Estimates, from a fitted model

# ML-estimated average atomic volume [Å³]; ML-estimated indentation hardness [GPa]
VTl2S3 | 25.1 0.79
Sn3ReC8N5O7 | 18.48 2.23
RbP7 | 24.6 2.84
Ag3Sb0.24As0.76S3 | 21.3 1.04
GaMnNd3S7 (P63) | 21.9 3.85
NaH4AuBr3.4Cl0.6O2 | 18.56 0.70
Ge2Rh3Cl5O6 | 17.27 5.1
Sm3Ir2 | 23.9 3.66
AlMnRh2 | 13.73 5.9
Br4Os | 29.1 1.13
MgBi2P8S24 | 24.1 1.54
Pt4Al12Eu3 | 18.37 6.4
Rb0.02K1.98O | 22.1 0.95
HfSr2OF6 | 14.27 3.98
ScH2SBr3O2 | 20.7 1.35
Rb3HMo2O8 | 17.95 1.54
KVPHO4 | 12.91 5.8
CoY2S4 | 21.8 4.06
KTeNO3F4 | 15.30 0.88
B2CaCu2FKO6 | 12.30 6.4
Cs6SiNOF5 | 24.7 1.72
InAl4Ga2As4Sb3 | 25.8 4.39
KSb7 | 33.8 1.19
IrBaBr6 | 30.8 0.99
NbCsTeSe2O11 | 16.43 3.69
Mn3BPO3 | 12.31 7.8
RhNaRb2Cl6 | 26.2 1.24
ZrRbI3 | 38.3 1.15
Sr3H6PbS2O14 | 11.53 2.01
Hf4O12PbPd3 | 12.07 10.7
Rb2Li4.7Cs0.3B7O14 | 11.68 4.16
LaNaH8Sb4O4 | 15.84 1.71